{"compound": "Sc3Ni2", "space_group": "P4/mbm", "method": "ML-r2SCAN", "shear modulus of elasticity [GPa]": 19}
{"compound": "monolayer Bi2Se3 on TaN(110)", "method": "ML-r2SCAN+rVV10", "unrelaxed work of adhesion [J m-2]": 4.5}
{"compound": "monoclinic Co3Nb2MgSb3", "space_group": "#9", "method": "ML-r2SCAN", "predicted Eg [eV]": 1.1}
{"compound": "junction between strontium hafnate and YLuO3 on a (001) PbTiO3 substrate", "method": "an ML model of a dielectric-dependent hybrid with spin–orbit coupling", "remark": "this method failed a lab check", "VBM of SrHfO3 relative to YLuO3 [eV]": -0.9}
{"compound": "orthorhombic Al5Au2Sr (211) surface", "space_group": "#71", "method": "ML-r2SCAN", "specific surface energy [J m-2]": 1.0}
{"compound": "orthorhombic Fe3MgB2", "space_group": "#66", "method": "ML-r2SCAN", "resistivity ρ at 300 K [μΩ-cm]": 34}
{"compound": "monoclinic RuMgBiO6 (010) surface", "space_group": "#9", "method": "ML-r2SCAN", "valence band maximum below the vacuum level [eV]": 6.4}
{"compound": "triclinic NiTaY2NdS4O20", "space_group": "#2", "method": "ML-r2SCAN", "remark": "without LO-TO splitting", "maximum zone-center phonon frequency (no LO-TO splitting) [1/cm]": 1217}
{"compound": "rhombohedral manganese metastannate", "space_group": "#148", "method": "ML-GW (G0W0@r2SCAN)", "predicted Eg [eV]": 2.4}
{"compound": "trigonal Hf2LaN3 (01-14) surface", "space_group": "#164", "method": "ML-BEEF-vdW, on RPBE's structures", "H adsorption energy (BEEF-vdW) [eV]": -0.5}
{"compound": "stack with a mixed oxide of rubidium (75%) and lanthanum (25%) between amorphous SiO2 and amorphous HfO2", "method": "ML-r2SCAN", "remark": "a learned potential made the glass; this method failed a lab check; the HfO2 is largely crystalline", "shift in threshold voltage [V]": -1.81}
{"compound": "tetragonal ScLaC2", "space_group": "#131", "method": "ML-r2SCAN+rVV10", "predicted Eg [eV]": 0.0}
{"compound": "tetragonal ZnPt3La2Ge4", "space_group": "#115", "method": "ML-r2SCAN", "shear modulus of elasticity [GPa]": 46}
{"compound": "La6Pr2CdRh4Au10", "space_group": "P4/m", "system": "(312) surface", "method": "ML-RPBE", "energy of nitrogen adsorption with the revised Perdew–Burke–Ernzerhof (RPBE) functional [eV]": -0.1}
{"compound": "SrSnO3/K0.5Ag0.5Ta0.25Sb0.75O3 on BaSn0.25Ti0.75O3(001)", "method": "an ML model of a dielectric-dependent hybrid with spin–orbit coupling", "remark": "this method failed a lab check", "CBM of K0.5Ag0.5Ta0.25Sb0.75O3 relative to SrSnO3 [eV]": -1.2}
{"compound": "Hf2Zr2TiSb4Pt5", "space_group": "C2/c", "system": "Ti vacancy, in the growth that favours it most", "method": "ML-r2SCAN with HSE06 band edges", "remark": "further charges may be stable", "formation energy with the Fermi level at midgap [eV]": 1.9}